* BaMn2Co2O8 (R-3), at 300 K: ML-r²SCAN+U coherences' conductivity κC as a percentage of total lattice thermal conductivity 1.5
* orthorhombic FrOH·H2O (Amm2, orthorhombic), at a temperature of 300 K: ML-DFT-r2SCAN coherences' conductivity κC as a percentage of total lattice thermal conductivity 21.1
* tetragonal NbTaLi6Se4S4 (P4/m, tetragonal), at a temperature of 300 K: ML-r²SCAN+rVV10 coherences' conductivity κC as a percentage of total lattice thermal conductivity 9.9
* orthorhombic AgCs2P (Cmcm, orthorhombic), at a temperature of 300 K: ML-r²SCAN+rVV10 coherences' conductivity κC as a percentage of total lattice thermal conductivity 10.2
* Ag3BiAsAu3S8 (I-42m), at 300 K: ML-DFT-r2SCAN coherences' conductivity κC as a percentage of total lattice thermal conductivity 41.7
* monoclinic YAsP2O9 (P21/m, monoclinic), at a temperature of 300 K: ML-DFT-r2SCAN coherences' conductivity κC as a percentage of total lattice thermal conductivity 16.7
* trigonal HfGaNaBr6 (P-31c, trigonal), at a temperature of 300 K: ML-r²SCAN+rVV10 coherences' conductivity κC as a percentage of total lattice thermal conductivity 34.3
* tetragonal C8H4CuO4NiS4 (P42/mmc, tetragonal), at a temperature of 300 K: ML-r²SCAN+rVV10 coherences' conductivity κC as a percentage of total lattice thermal conductivity 21.3
* Mg2AlAgTe2S2 (C2/c), at 300 K: ML-DFT-r2SCAN coherences' conductivity κC as a percentage of total lattice thermal conductivity 8.4
* orthorhombic AlInCa2O5 (Cmc21, orthorhombic), at a temperature of 300 K: ML-DFT-r2SCAN coherences' conductivity κC as a percentage of total lattice thermal conductivity 9.7
* SeCl2 (P212121), at 300 K: ML-DFT-r2SCAN coherences' conductivity κC as a percentage of total lattice thermal conductivity 24.8
* Na8TiSb4 (Fd-3m), at 300 K: ML-r²SCAN+rVV10 coherences' conductivity κC as a percentage of total lattice thermal conductivity 17.8
* trigonal VRhInF6 (P312, trigonal), at a temperature of 300 K: ML-r²SCAN+U coherences' conductivity κC as a percentage of total lattice thermal conductivity 17.3
* hexagonal HgCsF3 (P63/mmc, hexagonal), at a temperature of 300 K: ML-DFT-r2SCAN coherences' conductivity κC as a percentage of total lattice thermal conductivity 28.1
* tetragonal Tb4K5Si4O16F (I-4, tetragonal), at a temperature of 300 K: ML-DFT-r2SCAN coherences' conductivity κC as a percentage of total lattice thermal conductivity 17.4
* monoclinic scandium tantalate (P2/c, monoclinic), at a temperature of 300 K: ML-DFT-r2SCAN coherences' conductivity κC as a percentage of total lattice thermal conductivity 4.2
* orthorhombic LaKSNF (Pmma, orthorhombic), at a temperature of 300 K: ML-DFT-r2SCAN coherences' conductivity κC as a percentage of total lattice thermal conductivity 12.7
* cubic Na4TaSbH12Pd3 (F-43m, cubic), at a temperature of 300 K: ML-DFT-r2SCAN coherences' conductivity κC as a percentage of total lattice thermal conductivity 23.2
* orthorhombic MgSrSiO4 (Pnma, orthorhombic), at a temperature of 300 K: ML-DFT-r2SCAN coherences' conductivity κC as a percentage of total lattice thermal conductivity 12.0
* tetragonal strontium ferrate(VI) (I41/amd, tetragonal), at a temperature of 300 K: ML-DFT-r2SCAN coherences' conductivity κC as a percentage of total lattice thermal conductivity 9.1
* orthorhombic GaInCaS4 (Cmcm, orthorhombic), at a temperature of 300 K: ML-DFT-r2SCAN coherences' conductivity κC as a percentage of total lattice thermal conductivity 3.4
* orthorhombic CuGd2RbS4 (Cmcm, orthorhombic), at a temperature of 300 K: ML-DFT-r2SCAN coherences' conductivity κC as a percentage of total lattice thermal conductivity 4.7
* cubic PtBa6O8 (Fm-3m, cubic), at a temperature of 300 K: ML-DFT-r2SCAN coherences' conductivity κC as a percentage of total lattice thermal conductivity 18.5
* monoclinic Sn2Tb3S8I (C2/c, monoclinic), at a temperature of 300 K: ML-DFT-r2SCAN coherences' conductivity κC as a percentage of total lattice thermal conductivity 26.9